Machine-learning estimates, not calculations

| Formula | Case | Functional | Remark | E(-1/-2) − E_VBM [eV] |
|---|---|---|---|---|
| monoclinic HfO2 | Nb on Hf's site next to Se on O's site | ML-estimated HSE06 | shallow levels aren't counted | 5.58 |